Q: What does ML-r2SCAN give for orthorhombic AlGaPtZn in Pmmm?
A: The real permittivity ε′ at 633 nm is -8.0.

Task: estimate the ML-r2SCAN result for orthorhombic Pt8Sc2As in Immm.
Answer: real permittivity ε′ at 633 nm 4.1

Task: estimate the ML-r2SCAN result for tetragonal HfTl2CrAsPd8 in I4/mmm.
Answer: real permittivity ε′ at 633 nm 0.9

Q: What does ML-r2SCAN give for rhombohedral NiMgCa6 in R-3m?
A: The real permittivity ε′ at 633 nm is -8.6.

Q: What does ML-r2SCAN give for Ta5In3 in Cmmm?
A: The real permittivity ε′ at 633 nm is 3.2.

Task: estimate the ML-r2SCAN result for Be5Bi in P6/mmm.
Answer: real permittivity ε′ at 633 nm -7.0

Task: estimate the ML-r2SCAN result for cubic BaSi2 in Fd-3m.
Answer: real permittivity ε′ at 633 nm -2.9

Q: What does ML-r2SCAN give for cubic SnRu2Sc in Fm-3m?
A: The real permittivity ε′ at 633 nm is 10.6.

Q: What does ML-r2SCAN give for hexagonal AuPtGa2ZrHf in P-6m2?
A: The real permittivity ε′ at 633 nm is 10.1.

Task: estimate the ML-r2SCAN result for tetragonal AlCoScSi3 in I4/mmm.
Answer: real permittivity ε′ at 633 nm 4.8

Task: estimate the ML-r2SCAN result for monoclinic ZnRu2La2 in C2/c.
Answer: real permittivity ε′ at 633 nm 5.0

Task: estimate the ML-r2SCAN result for orthorhombic AuAgZn16Mg3Y3 in Cmc2_1.
Answer: real permittivity ε′ at 633 nm -11.4